Approximate values: calculated results with some random noise added.

According to approximate HSE06+SOC, the segregation energy E_seg from the bulk for P for Ge in plane 1 (site 3, with 2 Ti and 3 Ge as neighbours) at a contact of amorphous Ti0.50Ge0.50 on Ge, sample 1 equals about -1.08 eV.
The table lists the approximate r2SCAN change in the band discontinuities (GaP minus silicon) for GaP on Si(001) with Ge incorporated on Si sites at the interface (1.69×10¹⁴ atoms/cm²) as about 0.0 eV.
The approximate HSE06 result for the pairing energy (energy cost of separating the pair) for neutral defects of Be on In's site next to Cd on In's site in zinc-blende InP (F-43m) (remark: the host may rearrange around Be_In–Cd_In(0)) is 0.5 eV.
Method: approximate HSE06; property: pairing energy (energy cost of separating the pair) for neutral defects; structure: a B-on-N antisite defect adjacent to an Al-for-B substitution (B_N–Al_B) in h-boron nitride (#194); value: about 0.84 eV.
According to approximate HSE06, the metastable acceptor ionization energy (0/−) for interstitial H next to interstitial H in Cu2O (Pn-3m) equals about 2.12 eV.
For Ga on Sn's site next to a vacancy of O in rutile SnO2 (P42/mnm), we find the approximate r2SCAN lowest energy found relative to the nearest-neighbour configuration for defects 4.83 Å apart in charge state +1 to be 1.0 eV.
For a system consisting of monolayer WSSe (Se side down) on RuAl(110), the approximate r2SCAN+rVV10 unrelaxed interfacial cleavage energy is about 1.3 J m⁻².
The ΔG_seg at grain boundaries for Se in W at 800 K, according to approximate r2SCAN, is -2.03 eV.
For a N-for-O substitution adjacent to a N-for-O substitution (N_O–N_O) in α-aluminum(III) oxide (#167) (remark: the host may rearrange around N_O–N_O(+3)), the charge-state transition level (3+/2+) referenced to the VBM at the approximate HSE06 level of theory is 0.95 eV.
Evaluating the electron Schottky barrier shift Δφ_Bn for a-Ti0.50Si0.50/Si (contact sample 3, dopant: In_Si, plane 3, site 4, NN: 4 Si) with approximate HSE06+SOC gives 0.39 eV.
With exchange and correlation described by approximate HSE06, the pairing energy (energy cost of separating the pair) for neutral defects for an Y-for-Al substitution adjacent to a Cl-for-O substitution (Y_Al–Cl_O) in corundum (aluminum(III) oxide) is about 0.65 eV.
Approximate r2SCAN+rVV10 with HSE06 band edges | NbRuSb(110) covered by Ga2AsP(112) [zincblende (110)] | band offset CBM(film) − CBM(substrate) | 1.13 eV
